Calculated results with some random noise added

Crystal; System; Functional; Migration barrier within the (0 0 1) plane [eV]
hexagonal La2O3; interstitial nickel (Ni_i) diffusion, neutral charge state; approximate DFT (r2SCAN); 0.76